* CaNi2Ag4 [I4/mmm]: ML-r²SCAN absorptive part of the interband relative permittivity at 5 eV 4.21
* ZnPdF5 [C2/c]: ML-r2SCAN shifted to the HSE06 gap absorption threshold for vertical transitions at α = 1 μm⁻¹ 2.85 eV
* Mg4 Sb1 Sr1 [F-43m]: ML-r²SCAN −ε_1/ε_2 at 633 nm 0.31
* C4 Ca7 Er7 [Cmcm]: ML-r²SCAN D(E_F) 0.587 per eV per atom
* PtSiSeS2 [C2/m]: ML-r2SCAN+rVV10 shifted to the HSE06 gap absorption threshold for vertical transitions at α = 10 μm⁻¹ 3.22 eV
* Ag1 F6 Tc1 [R-3]: ML-r2SCAN and HSE06 optical reflectivity at photon energies below E_g 0.088
* Co5 Y1 [P6/mmm]: ML-r²SCAN frequency of the highest phonon mode 299 cm-1
* Ba1 Co1 Fe1 O6 Ta1 [C2]: ML-r2SCAN+U and HSE06 maximum polar LO phonon wavenumber 809 cm-1
* Ag8 Cr7 O48 P16 Sb1 [C2]: ML-r2SCAN+rVV10 and PBEsol+U index of refraction (n) 1.95
* KH [Fm-3m]: ML-r²SCAN lattice vibrational free energy at 200 K 46.7 meV per atom
* SiMnFeSn [F-43m]: ML-r²SCAN bulk modulus −V(∂P/∂V) 98 GPa
* Ba1 O3 Pd1 [C2221]: ML-r2SCAN+U and PBEsol+U stiffness coefficient c13 60 GPa